Throughout this document, values are a machine-learned model's estimates of what the named functional would produce, not calculations or measurements. Some random noise has been added.

The table lists the estimated r2SCAN meta-GGA relaxed adhesion energy (work per area to split the interface, minimized over which surface keeps the impurity) for Cu (111) deposited over H at 8.2 atoms per nm² on HfO2 (111) (baddeleyite type) (remark: not checked against measurements) as 0.4 J m⁻².
Here the work of separation (relaxed, with the impurity staying on whichever surface gives the lower energy) for In (101) deposited over 4.4 F atoms per square nanometre on Mn5Si3-type Ti5Si3 (10-10) (remark: not checked against measurements) is given by estimated r2SCAN meta-GGA as about 0.76 J m⁻².
Applied to Ni (111) in contact with bismite-type Bi2O3 (-101) across an interface containing 8.3 atoms of N per square nanometre (remark: not checked against measurements), estimated r2SCAN meta-GGA gives the work of separation (relaxed separated slabs minus the joined interface, per unit area, with the impurity on its preferred side) as 0.3 J m⁻².
System: the Pb (001)-on-Ta-terminated aluminium diboride-type TaB2 (0001) interface carrying 9.1 atoms of N per square nanometre (remark: this method has passed no lab check, and failed one on pairs that react); functional: estimated r2SCAN+rVV10; work of separation (relaxed, with the impurity staying on whichever surface gives the lower energy): 1.2 J m⁻².
With the estimated r2SCAN+rVV10 functional, the relaxed separation energy per unit area for Sr-terminated orthorhombic perovskite-type SrHfO3 (010) coated with Ag (111), with F at a dose of 1.2e15 cm^-2 at the boundary (remark: this method failed a lab check: a work of adhesion's change between two substrates) works out to 1.7 J m⁻².
For the Cr (110)/TaN (110) (rock salt type) boundary decorated with 13.5 atoms of Cl per square nanometre (remark: this method has passed no lab check, and failed one on pairs that react), estimated r2SCAN+rVV10 gives the work of separation (relaxed separated slabs minus the joined interface, per unit area, with the impurity on its preferred side) as 2.4 J m⁻².
System: the Au (001)/V-terminated aluminium diboride-type VB2 (0001) interface with Ti at a coverage of 1.18 ML (remark: not checked against measurements); functional: estimated r2SCAN meta-GGA; relaxed separation energy per unit area: 4.34 J m⁻².
For the Pt (111)/fluorite-type SrF2 (110) interface with Cl at a dose of 4.3e14 cm^-2 (remark: not checked against measurements), the relaxed interfacial work of separation at the estimated r2SCAN meta-GGA level of theory is 0.2 J m⁻².
Estimated r2SCAN meta-GGA puts the film-substrate work of separation (including relaxation, with the impurity remaining on the surface where it is more stable) for a layer of Li (110) on a substrate of Nb-terminated aluminium diboride-type NbB2 (0001) with 14.4 atoms of C per square nanometre sandwiched between them (remark: not checked against measurements) at 3.2 J m⁻².
Q: What is the estimated r2SCAN+rVV10 film-substrate work of separation (including relaxation, with the impurity remaining on the surface where it is more stable) for Mg (0001) on FeB-type TiB (101) with a sheet density of 1.7e14 O atoms per cm² where the two meet (remark: this method has passed no lab check, and failed one on pairs that react)? A: about 2.2 J m⁻².
